Surrogate-model predictions

orthorhombic BaCO₃(100) with a cubic NiAl(111) overlayer | ML-r2SCAN+rVV10 (remark: this method failed a lab check: work of separation) | W_sep: 0.84 J/m^2
cubic Cu₃TaSe₄(110) with a mullite-type Bi₂Al₄O₉(010) overlayer | ML-r2SCAN+rVV10 | W_sep: 0.84 J/m^2